1. Rb$_2$O$_2$ (P$\bar{6}$2m): ML-r2SCAN+rVV10 and r2SCAN size of hydrostatic d 0.05 pC/N